Calculated results with some random noise added

approximate r2SCAN gives Hf migration by the interstitial mechanism in InGaAs2 (P-4m2) (ordered zinc-blende, charge +2) a migration barrier (within the (0 0 1) plane) of 1.45 eV.
approximate HSE06 predicts that Cu(i) diffusion in wurtzite ZnO (1+ charge state) has a migration barrier (within the (0 0 1) plane) of 0.27 eV.
approximate HSE06 predicts that Mn(i) diffusion in zinc blende ZnTe (1+ charge state, unpaired electrons: 4) has a migration barrier (in all three dimensions) of 0.31 eV.
approximate r2SCAN predicts that Mn(i) diffusion in tetragonal SrTiO3 (3+ charge state, unpaired electrons: 4) has a migration barrier (in all three dimensions) of 1.21 eV.
approximate r2SCAN predicts that O migration by the interstitial mechanism in ZnS (F-43m) (zinc-blende, charge -2) has a migration barrier (in all three dimensions) of 2.19 eV.
approximate r2SCAN predicts that Br(i) diffusion in diamond-cubic C (1+ charge state) has a migration barrier (in all three dimensions) of 5.97 eV.
approximate r2SCAN predicts that C migration by the interstitial mechanism in LiTaO3 (R3c) (rhombohedral, charge +4) (remark: In r2SCAN a form with the displaced host atom further from the guest, or the host further rearranged, lies up to 0.2 eV below the lowest compact form) has a migration barrier (in all three dimensions) of 1.45 eV.
approximate HSE06 gives Cu(i) diffusion in corundum Al2O3 (2+ charge state, unpaired electrons: 1) a migration barrier (in all three dimensions) of 1.93 eV.
approximate r2SCAN predicts that Ti migration by the interstitial mechanism in Y2O3 (Ia-3) (bixbyite, charge +2, unpaired electrons: 2) has a migration barrier (in all three dimensions) of 2.09 eV.